Bi2SbTe in R-3m was studied in ML-r2SCAN+rVV10, where its predicted band-gap energy equals 0.00 eV. Nickel in an interstitial position (Ni$_\text{i}$) in triclinic Hf$_{2}$ON$_{2}$ in P1, No. 1 was studied in an ML model of the study of a defect (r2SCAN, against HSE06's band edges) (remark: further charges may be stable), where its E$_{form}$ (mid-gap Fermi level, growth conditions favoring the defect) equals 2.31 eV. orthorhombic Pr$_{2}$Cu$_{2}$Au$_{3}$ in Cmcm, No. 63 was studied in ML-r2SCAN, where its enthalpy of formation equals -0.58 eV/atom. MgAg on In2AsP(001) was studied in ML-r2SCAN with HSE06 band edges (remark: this method failed a lab check), where its Φ$_{Bn}$ equals -0.20 eV. Within ML-HSE06 with spin–orbit coupling, the interface of Si$_{0.5625}$Ge$_{0.3125}$Sn$_{0.125}$ with Si on Ge(110) (remark: this method failed a lab check) is found to have a conduction-band offset (Si minus Si$_{0.5625}$Ge$_{0.3125}$Sn$_{0.125}$) of -0.27 eV. I4/mmm Pt2Si(112) on Pnma SrZrO3(010) was studied in ML-r2SCAN+rVV10 (remark: this method failed a lab check), where its work of separation W$_{sep}$ equals 1.34 J m⁻². The (0001) surface of CeB6AsSe9 in P3 was studied in ML-r2SCAN, where its ionization potential (IP) equals 4.96 eV. Within ML-r2SCAN with HSE06 band edges, Sc$_{5}$Si$_{3}$/Si(111), with segregated Bi (remark: this method failed a lab check) is found to have a Φ$_{Bn}$ of 0.20 eV. Within ML-r2SCAN, hexagonal Zr$_{4}$P$_{3}$Te in P$\bar{6}$m2, No. 187 is found to have a ρ(300 K) of 31.3 μΩ cm. the interface of Zn$_{x}$Cd$_{1-x}$Se (x = 0.8125) with Al$_{x}$Ga$_{1-x}$As (x = 0.5) on GaAs(001) was studied in ML-HSE06 with spin–orbit coupling (remark: this method failed a lab check), where its conduction-band offset (Al$_{0.5}$Ga$_{0.5}$As minus Zn$_{0.8125}$Cd$_{0.1875}$Se) equals 0.55 eV. Within ML-PBEsol, triclinic Na$_{3}$In$_{2}$Ta$_{3}$O$_{12}$ in P1, No. 1 is found to have a bulk modulus B of 135 GPa. Pd(111) on a Mg-terminated KMgF$_{3}$(001) substrate was studied in ML-r2SCAN+rVV10 with HSE06 band edges, where its Φ$_{Bn}$ equals 5.28 eV. Within ML-r2SCAN with HSE06's shift, Ta$_{0.34}$Ti$_{0.29}$B$_{0.21}$Mg$_{0.16}$O$_{1.685}$N$_{0.147}$ glass (remark: a learned potential made the glass; this method failed a lab check) is found to have a predicted Tauc gap of 4.00 eV. Within ML-r2SCAN, orthorhombic ScPt$_{5}$As$_{3}$ in Cmcm, No. 63 is found to have an enthalpy of formation of -0.59 eV/atom. Within ML-r2SCAN, paired Zn-on-Pd and Pd-on-Zn antisites in rhombohedral Y$_{2}$Pd$_{2}$Zn$_{15}$ in R$\bar{3}$m, No. 166 (charge: 0) is found to have a defect formation energy E$_{form}$ of a closely spaced antisite pair of 0.15 eV. rhombohedral Sc$_{2}$Ag$_{2}$TeAuSe$_{4}$ in R3, No. 146 was studied in ML-HSE06, where its predicted band-gap energy equals 0.00 eV. monoclinic Ba$_{3}$Ge$_{2}$B$_{4}$O$_{16}$ in Cc, No. 9 was studied in ML-r2SCAN, where its enthalpy of formation equals -2.35 eV/atom. tetragonal Ba$_{2}$PtY$_{3}$Sb$_{4}$ in P$\bar{4}$m2, No. 115 was studied in ML-r2SCAN+rVV10, where its enthalpy of formation equals -1.22 eV/atom. Within ML-r2SCAN+rVV10 with HSE06 band edges, Rh(001) on a LaGaO$_{3}$(010) substrate is found to have a Φ$_{Bn}$ of 3.01 eV. Si$_{18}$C$_{69}$N$_{13}$ glass (density 3.256 g/cm³) was studied in ML-r2SCAN+rVV10 (remark: a learned potential made the glass), where its elastic modulus equals 464 GPa. orthorhombic Sr$_{2}$MnAgAs$_{4}$Pd$_{10}$ in Fmm2, No. 42 was studied in ML-r2SCAN, where its bulk modulus B equals 113 GPa. Within ML-r2SCAN with HSE06 band edges, TiPdGe/GaN(10$\bar{1}$0) (remark: this method failed a lab check) is found to have a Φ$_{Bn}$ of 0.69 eV. rhombohedral Sc$_{3}$CNCl$_{2}$ in R3m, No. 160 was studied in ML-r2SCAN+rVV10, where its hole effective mass equals 1.65 m_0. tetragonal Ca$_{2}$MnAl$_{3}$Pd in I4/mcm, No. 140 was studied in ML-PBEsol, where its bulk modulus B equals 65 GPa. Within ML-r2SCAN+rVV10 with HSE06 band edges, P63/mmc Ru(10-10) on 4H SiC(11-20) (remark: this method failed a lab check) is found to have a Φ$_{Bn}$ of 1.75 eV. Paired Mo-on-Na and Na-on-Mo antisites in monoclinic NaFeMo$_{2}$O$_{8}$ (sodium iron double molybdate) in C2/c, No. 15 (charge: 0) was studied in ML-r2SCAN+U, where its defect formation energy E$_{form}$ of a closely spaced antisite pair equals 4.49 eV. The (001) surface of ErCd3 in Cmcm was studied in ML-r2SCAN, where its work function Φ equals 3.91 eV. P4/nmm LaOF(100) with an I$\bar{4}$2m NiSi$_{3}$P$_{4}$(102) overlayer was studied in ML-r2SCAN+rVV10 with HSE06 band edges, where its valence-band offset (NiSi$_{3}$P$_{4}$ minus LaOF) equals 3.23 eV. Within ML-r2SCAN, monoclinic Au$_{2}$Mg$_{2}$Ga in C2/c, No. 15 is found to have a shear modulus μ of 25.8 GPa. Ca at infinite dilution in tetragonal Sn (tin) in I4$_{1}$/amd, No. 141 was studied in ML-r2SCAN, where its solution energy E$_{sol}$ (elemental solute reference) equals -1.11 eV. 92.3Sc$_{2}$O$_{3}$·7.7HfO$_{2}$ glass was studied in ML-r2SCAN (remark: a learned potential made the glass), where its static dielectric constant ε$_{0}$ equals 20.4. Within ML-r2SCAN+rVV10, Pt(001) on a CuAlO$_{2}$(01$\bar{1}$2) substrate (remark: this method failed a lab check) is found to have a work of separation W$_{sep}$ of 1.51 J m⁻².